# ML estimates for materials that may not exist (not first-principles results)

At the ML-r2SCAN+rVV10 level, a-BHfLaOxNy (B:Hf:La = 55:23:22, O:N = 85:15) (remark: a learned potential made the glass) shows an elastic modulus (E) of 82 GPa.

At the ML-r2SCAN+rVV10 level, a-Sn₀.₇₇Al₀.₁₃W₀.₁O₂.₀₃₅ (remark: a learned potential made the glass) shows an elastic modulus (E) of 122 GPa.

According to ML-r2SCAN+rVV10, a-Ti₀.₂₄Te₀.₇₆ (remark: a learned potential made the glass) has an elastic modulus (E) of 25.5 GPa.

According to ML-r2SCAN+rVV10, amorphous Hf53P47 oxide (remark: a learned potential made the glass) has an elastic modulus (E) of 81 GPa.

At the ML-r2SCAN+rVV10 level, amorphous Si71Ca16Ba13 oxynitride with 36% N (remark: a learned potential made the glass) shows an elastic modulus (E) of 94 GPa.

According to ML-r2SCAN+rVV10, a-B₀.₆₄La₀.₃₆O₁.₅ (remark: a learned potential made the glass) has an elastic modulus (E) of 67 GPa.

At the ML-r2SCAN+rVV10 level, a-Ge₀.₃₁Se₀.₆₂S₀.₀₇ (remark: a learned potential made the glass) shows an elastic modulus (E) of 14.9 GPa.

According to ML-r2SCAN+rVV10, a-P₀.₇₅Si₀.₂₅O₂.₃₇₅ (remark: a learned potential made the glass) has an elastic modulus (E) of 55 GPa.

According to ML-r2SCAN meta-GGA, amorphous Ta55Si25Ti20 (remark: a learned potential made the glass; the modulus is about 15% above a fully relaxed glass's) has an elastic modulus (E) of 172 GPa.

At the ML-r2SCAN+rVV10 level, a-Ti₀.₈₄Si₀.₁₆O₂ (remark: a learned potential made the glass) shows an elastic modulus (E) of 108 GPa.

At the ML-r2SCAN+rVV10 level, a-Si₀.₉₁Ba₀.₀₉O₁.₉₁ (remark: a learned potential made the glass) shows an elastic modulus (E) of 61 GPa.

According to ML-r2SCAN+rVV10, amorphous Ta86Ca8Cr6 oxide (remark: a learned potential made the glass) has an elastic modulus (E) of 88 GPa.